Within an ML model of a dielectric-dependent hybrid + spin-orbit coupling, a SrHfO3/KNbO3 heterostructure (substrate: CaTiO3(001)) (remark: this method failed a lab check) is found to have a hole barrier from the first layer into the second of -0.15 eV.
a SrSn0.5Ti0.5O3/YLuO3 heterostructure (substrate: SrHf0.75Ti0.25O3(001)) was studied in an ML model of a dielectric-dependent hybrid + spin-orbit coupling (remark: this method failed a lab check), where its hole barrier from the first layer into the second equals -0.70 eV.
Within an ML model of a dielectric-dependent hybrid + spin-orbit coupling, CaZr0.25Sn0.75O3/CaHfO3 on KTaO3(001) (remark: this method failed a lab check) is found to have a hole barrier from the first layer into the second of -0.33 eV.
Within an ML model of a dielectric-dependent hybrid + spin-orbit coupling, a β-AlIn0.5Ga0.5O3/β-Al0.75In0.5Ga0.75O3 heterostructure (substrate: β-Al1.25Ga0.75O3(010)) (remark: this method failed a lab check) is found to have a hole barrier from the first layer into the second of -0.09 eV.
Within an ML model of a dielectric-dependent hybrid + spin-orbit coupling, a NaSbO3/Y0.5Bi0.5Al0.25Lu0.75O3 heterostructure (substrate: NaNbO3(001)) (remark: this method failed a lab check) is found to have a hole barrier from the first layer into the second of -2.03 eV.
KTaO3/K0.5Ag0.5Nb0.75Sb0.25O3 on KTaO3(001) was studied in an ML model of a dielectric-dependent hybrid + spin-orbit coupling (remark: this method failed a lab check), where its hole barrier from the first layer into the second equals -0.25 eV.
Ba0.5Pb0.5ZrO3/PbHfO3 on PrScO3(001) was studied in an ML model of a dielectric-dependent hybrid + spin-orbit coupling (remark: this method failed a lab check), where its hole barrier from the first layer into the second equals -0.16 eV.
a KTa0.75Sb0.25O3/CaSnO3 heterostructure (substrate: Sr0.5Pb0.5HfO3(001)) was studied in an ML model of a dielectric-dependent hybrid + spin-orbit coupling (remark: this method failed a lab check), where its hole barrier from the first layer into the second equals 0.47 eV.
Within an ML model of a dielectric-dependent hybrid + spin-orbit coupling, a β-Al0.75In0.25GaO3/β-Al0.75Ga1.25O3 heterostructure (substrate: β-In0.5Ga1.5O3(001)) (remark: this method failed a lab check) is found to have a hole barrier from the first layer into the second of 0.01 eV.
Within an ML model of a dielectric-dependent hybrid + spin-orbit coupling, β-Al0.75Ga1.25O3/β-Al1.5In0.5O3 on β-Al0.25Ga1.75O3(001) (remark: this method failed a lab check) is found to have a hole barrier from the first layer into the second of 0.17 eV.
Within an ML model of a dielectric-dependent hybrid + spin-orbit coupling, a LaAlO3/YLuO3 heterostructure (substrate: Ba0.5Sr0.5TiO3(001)) (remark: this method failed a lab check) is found to have a hole barrier from the first layer into the second of -0.28 eV.
a β-AlIn0.25Ga0.75O3/β-Ga2O3 heterostructure (substrate: β-Al2O3(−201)) was studied in an ML model of a dielectric-dependent hybrid + spin-orbit coupling (remark: this method failed a lab check), where its hole barrier from the first layer into the second equals 0.00 eV.
a BiAl0.5Sc0.5O3/K0.5Na0.5NbO3 heterostructure (substrate: SrTiO3(001)) was studied in an ML model of a dielectric-dependent hybrid + spin-orbit coupling (remark: this method failed a lab check), where its hole barrier from the first layer into the second equals 0.71 eV.
Within an ML model of a dielectric-dependent hybrid + spin-orbit coupling, a SrHf0.75Sn0.25O3/LaLuO3 heterostructure (substrate: SrHfO3(001)) (remark: this method failed a lab check) is found to have a hole barrier from the first layer into the second of -0.93 eV.
KNbO3/SrZr0.75Ti0.25O3 on Ba0.5Pb0.5Hf0.75Ge0.25O3(001) was studied in an ML model of a dielectric-dependent hybrid + spin-orbit coupling (remark: this method failed a lab check), where its hole barrier from the first layer into the second equals 0.50 eV.
a β-Al1.25Ga0.75O3/β-Al1.5Ga0.5O3 heterostructure (substrate: β-Al0.75Ga1.25O3(−201)) was studied in an ML model of a dielectric-dependent hybrid + spin-orbit coupling (remark: this method failed a lab check), where its hole barrier from the first layer into the second equals 0.09 eV.
a β-Al1.25In0.5Ga0.25O3/β-Al0.5Ga1.5O3 heterostructure (substrate: β-Al1.25Ga0.75O3(001)) was studied in an ML model of a dielectric-dependent hybrid + spin-orbit coupling (remark: this method failed a lab check), where its hole barrier from the first layer into the second equals 0.00 eV.
Within an ML model of a dielectric-dependent hybrid + spin-orbit coupling, a LaYO3/PbZrO3 heterostructure (substrate: PbZrO3(001)) (remark: this method failed a lab check) is found to have a hole barrier from the first layer into the second of -0.80 eV.
NaSbO3/SrSn0.75Ti0.25O3 on PbZr0.25Ti0.75O3(001) was studied in an ML model of a dielectric-dependent hybrid + spin-orbit coupling (remark: this method failed a lab check), where its hole barrier from the first layer into the second equals -0.28 eV.
a SrSnO3/LaSc0.75Lu0.25O3 heterostructure (substrate: Sr0.5Pb0.5ZrO3(001)) was studied in an ML model of a dielectric-dependent hybrid + spin-orbit coupling (remark: this method failed a lab check), where its hole barrier from the first layer into the second equals -0.78 eV.
Within an ML model of a dielectric-dependent hybrid + spin-orbit coupling, β-Al0.5Ga1.5O3/β-Al0.5In0.5GaO3 on β-AlIn0.25Ga0.75O3(010) (remark: this method failed a lab check) is found to have a hole barrier from the first layer into the second of -0.17 eV.
Within an ML model of a dielectric-dependent hybrid + spin-orbit coupling, β-Ga2O3/β-Al0.5In0.5GaO3 on β-Al1.5Ga0.5O3(010) (remark: this method failed a lab check) is found to have a hole barrier from the first layer into the second of -0.30 eV.
Within an ML model of a dielectric-dependent hybrid + spin-orbit coupling, LaGaO3/Y0.5Bi0.5GaO3 on KNbO3(001) (remark: this method failed a lab check) is found to have a hole barrier from the first layer into the second of -0.88 eV.
Within an ML model of a dielectric-dependent hybrid + spin-orbit coupling, an Ag0.5Na0.5Ta0.75Nb0.25O3/BiInO3 heterostructure (substrate: SrTiO3(001)) (remark: this method failed a lab check) is found to have a hole barrier from the first layer into the second of -0.39 eV.
Within an ML model of a dielectric-dependent hybrid + spin-orbit coupling, a PbZr0.75Sn0.25O3/PbHfO3 heterostructure (substrate: Ba0.5Sr0.5ZrO3(001)) (remark: this method failed a lab check) is found to have a hole barrier from the first layer into the second of -0.09 eV.
β-In0.25Ga1.75O3/β-Al0.75In0.5Ga0.75O3 on β-Al0.25Ga1.75O3(010) was studied in an ML model of a dielectric-dependent hybrid + spin-orbit coupling (remark: this method failed a lab check), where its hole barrier from the first layer into the second equals -0.09 eV.
a β-Al0.25In0.25Ga1.5O3/β-Al0.5Ga1.5O3 heterostructure (substrate: β-AlGaO3(001)) was studied in an ML model of a dielectric-dependent hybrid + spin-orbit coupling (remark: this method failed a lab check), where its hole barrier from the first layer into the second equals 0.05 eV.
a Ba0.5Pb0.5HfO3/SrHf0.25Ge0.75O3 heterostructure (substrate: KTaO3(001)) was studied in an ML model of a dielectric-dependent hybrid + spin-orbit coupling (remark: this method failed a lab check), where its hole barrier from the first layer into the second equals 0.55 eV.
Within an ML model of a dielectric-dependent hybrid + spin-orbit coupling, a NaTaO3/SrHfO3 heterostructure (substrate: SrHfO3(001)) (remark: this method failed a lab check) is found to have a hole barrier from the first layer into the second of 0.53 eV.
Within an ML model of a dielectric-dependent hybrid + spin-orbit coupling, β-AlIn0.25Ga0.75O3/β-Al1.25In0.25Ga0.5O3 on β-Ga2O3(010) (remark: this method failed a lab check) is found to have a hole barrier from the first layer into the second of 0.06 eV.
Within an ML model of a dielectric-dependent hybrid + spin-orbit coupling, a La0.5Y0.5Al0.5In0.5O3/PbTiO3 heterostructure (substrate: NdGaO3(001)) (remark: this method failed a lab check) is found to have a hole barrier from the first layer into the second of -1.45 eV.
Within an ML model of a dielectric-dependent hybrid + spin-orbit coupling, a KTa0.5Nb0.5O3/La0.5Bi0.5LuO3 heterostructure (substrate: LaAlO3(001)) (remark: this method failed a lab check) is found to have a hole barrier from the first layer into the second of -1.41 eV.